ML-r²SCAN gives TaTi₆Nb₂C₃ in R3m a colour CIELAB (L*) of 76.4.
ML-r2SCAN+rVV10 with HSE06 band edges predicts that trigonal ZrS₂(0001)/cubic Ge(100) has a conduction offset (film less substrate) of -0.19 eV.
ML-r2SCAN+rVV10 predicts that Pd(111) on Mo-ended Mo3Si(110) (A15 structure) (remark: this method failed a lab check) has a work of adhesion (at most twice the metal's surface energy) of 3.70 J/m².
ML-r2SCAN+rVV10 predicts that Mo₄Te₃ in P4/nmm has a transverse sound speed of 1.83 km/s.